# Machine-learning estimates

rhombohedral SrCaTiGeO6 (R3, no. 146) was studied in ML-r2SCAN meta-GGA (remark: without LO-TO splitting), where its top optical phonon equals 812 cm-1. rhombohedral La3VO6 (R-3, no. 148) was studied in ML-PBEsol+U (remark: without LO-TO splitting), where its top optical phonon equals 581 cm-1. hexagonal CaTi4O8 (P-62c, no. 190) was studied in ML-r²SCAN+U (remark: without LO-TO splitting), where its top optical phonon equals 727 cm-1. monoclinic Pb2WO5 (C2/m, no. 12) was studied in ML-r²SCAN+U (remark: without LO-TO splitting), where its top optical phonon equals 933 cm-1. orthorhombic InClF2 (Cmcm, no. 63) was studied in ML-r²SCAN+rVV10 (remark: without LO-TO splitting), where its top optical phonon equals 524 cm-1. Within ML-r2SCAN meta-GGA, orthorhombic TlPbAlF6 (Pbcm, no. 57) (remark: without LO-TO splitting) is found to have a top optical phonon of 625 cm-1. orthorhombic Sr2Mg5Ta2O10 (Pca21, no. 29) was studied in ML-r2SCAN meta-GGA (remark: without LO-TO splitting), where its top optical phonon equals 765 cm-1. Within ML-r²SCAN+U, triclinic TlVSb4·H2Sb (P-1, no. 2) (remark: without LO-TO splitting) is found to have a top optical phonon of 1896 cm-1. monoclinic Ba2Li2Ta2Si2H2O13 (P21, no. 4) was studied in ML-r2SCAN meta-GGA (remark: without LO-TO splitting), where its top optical phonon equals 3253 cm-1. tetragonal ErTaO4 (I41/amd, no. 141) was studied in ML-HSE06 hybrid DFT (remark: without LO-TO splitting), where its top optical phonon equals 903 cm-1. Within ML-r²SCAN+rVV10, cubic MgBe7Te8 (P213, no. 198) (remark: without LO-TO splitting) is found to have a top optical phonon of 533 cm-1. tetragonal NaUO2(VO4)·4H2O (P4/n, no. 85) was studied in ML-r²SCAN+rVV10 (remark: without LO-TO splitting), where its top optical phonon equals 3665 cm-1. Within ML-r2SCAN meta-GGA, orthorhombic Cu2ZnGeAs2S2 (Fmm2, no. 42) (remark: without LO-TO splitting) is found to have a top optical phonon of 337 cm-1. orthorhombic TaAl2Sn3Rh6 (Cmm2, no. 35) was studied in ML-r2SCAN meta-GGA (remark: without LO-TO splitting), where its top optical phonon equals 316 cm-1. Within ML-r2SCAN meta-GGA, monoclinic Mg2RhAlO6 (P21/c, no. 14) (remark: without LO-TO splitting) is found to have a top optical phonon of 742 cm-1. Within ML-r2SCAN meta-GGA, tetragonal Li3NbF8 (I4/mmm, no. 139) (remark: without LO-TO splitting) is found to have a top optical phonon of 648 cm-1.